Surrogate-model predictions

- C49 ZrSi2(021) on a tetragonal TaMoN(001) substrate: ML-estimated r2SCAN+rVV10 work per unit area to separate the interface into two free surfaces 1.6 J m⁻²